# Learned estimates of DFT results (not first-principles results)

We ran ML-HSE06 on HgPF6Br (C2) and found that its predicted bandgap energy is 3.27 eV.
When a Sb-for-Sn substitution in ZnSnO3 (zinc tin trioxide) (R3c) is calculated with ML-DD-RSH-CAM (remark: further charges may be stable), the (0/+1) defect level above the top of the valence band is 4.39 eV.
When AlBe3AgCu5 (P4mm) is calculated with ML-r2SCAN, the bulk modulus is 143 GPa.
When bilayer Th3Cl8 is calculated with ML-r²SCAN+rVV10 (remark: this method failed a lab check), the interfacial work of separation is 0.238 J m⁻².
When Au6In2Pd (C2/m) is calculated with ML-r2SCAN, the Drude plasma energy ħΩ_p is 6.65 eV.
We ran ML-r2SCAN on Au with Ni in solid solution (400 K) and found that its GB segregation free energy is -0.14 eV.
We ran ML-r²SCAN on a learned potential's paths on vacancy-mediated O self-diffusion in RuTi3O8 (Immm) (path: the easiest) and found that its diffusion barrier is 1.06 eV.
When an antimony(01-12) contact to 1L antimony telluride is calculated with ML-r²SCAN+rVV10 with HSE06 band edges (remark: this method failed a lab check), the electron Schottky barrier is -0.15 eV.